IrS6Br3 (R-3c) by ML-HSE06 => ion-clamped dielectric constant 5.4
Al2SiTe (I-42d) by ML-HSE06 => ion-clamped dielectric constant 10
Ca3(LaO3)2 (R-3c) by ML-r2SCAN => high-frequency dielectric constant ε∞ (r2SCAN) 4.0
La2GdSbO7 (Imma) by ML-r2SCAN => high-frequency dielectric constant ε∞ (r2SCAN) 4.2
Te3Se2S3O7 (R-3m) by ML-r2SCAN+U and HSE06 => ion-clamped dielectric constant 5.3
Li2SrCa2Sn2Te4Se2 (R-3m) by ML-r2SCAN => ion-clamped dielectric constant 8
YGa2AlO6 (P3c1) by ML-HSE06 => ion-clamped dielectric constant 3.6
Y4Ge3O12 (I-43d) by ML-r2SCAN => high-frequency dielectric constant ε∞ (r2SCAN) 3.5
SrGd2O4 (Pnma) by ML-PBEsol => ion-clamped dielectric constant 4.5
AcSiTaO6 (P-31c) by ML-PBE0 => ion-clamped dielectric constant 3.6
SiTeSe (I41/acd) by ML-r2SCAN => high-frequency dielectric constant ε∞ (r2SCAN) 5.7
CdBeS2 (Pmc21) by ML-r2SCAN => ion-clamped dielectric constant 5.3